ThO2(111)–Pd(001) interface
functional: ML-r²SCAN+rVV10
remark: this method failed a lab check
work of separation W_sep: 1.37 J/m²